Machine-learning estimates, not calculations

| Formula | Space group | Case | Functional | Remark | Result |
|---|---|---|---|---|---|
| HfZrO4 | Pc | Fe occupying one Zr site and the Ti-on-Hf substitution side by side, an ordered alloy | surrogate HSE06 | - | binding energy with the Fermi level at mid-gap 0.12 eV |
| alpha-GaN | - | Mo substituting for Ga adjacent to Li occupying one Ga site | surrogate HSE06 | shallow levels aren't counted | thermodynamic 0/-1 level above the valence band 2.44 eV |
| polar orthorhombic HfO2 | - | Y_Hf-V_Hf complex | ML-estimated HSE06 | shallow levels aren't counted | 0/-1 charge-state transition energy above the VBM 1.1 eV |
| wurtzite AlN | P63mc | Ni-on-Al substitution with S on the N sublattice as its nearest neighbour | surrogate HSE06 | - | complex binding energy for total charge 0 1.12 eV |
| α-quartz SiO2 | - | N_O-Nb_Si pair | ML-predicted HSE06 | shallow levels aren't counted | thermodynamic charge transition level (-1/-2) from the valence band 7.22 eV |
| SiC | P63mc | As on the C site paired with a C vacancy, q = -1, 4H | ML-estimated HSE06 | - | migration barrier 3.98 eV |
| alpha-Al2O3 | - | Hf_Al-P_O pair | ML-estimated HSE06 | - | E_B (neutral) 4.06 eV |
| monoclinic ZrO2 | - | vacant Zr site beside a Ca atom occupying a Zr site | surrogate HSE06 | - | binding energy (positive if they attract) (Fermi level at mid-gap) -0.92 eV |
| cuprite Cu2O | - | complex of the Lu-on-Cu substitution and one Na atom in place of a host Cu atom at nearest-neighbour separation | surrogate HSE06 | - | binding energy, neutral complex from neutral partners 0.14 eV |
| zinc-blende ZnS | - | Lu_Zn-V_Zn pair [-1] | surrogate r2SCAN | - | energy barrier for diffusion (excluding formation) 1.68 eV |
| monoclinic Ga2O3 | - | 1NN complex of the O vacancy with an interstitial N atom | ML-predicted HSE06 | shallow levels aren't counted | thermodynamic +1/-1 level above the valence band 3.59 eV |
| zinc-blende GaAs | F-43m | Nb substituting for Ga next to Cl substituting for As | ML-predicted HSE06 | shallow levels aren't counted | (+2/+1) level measured from the valence band maximum 0.91 eV |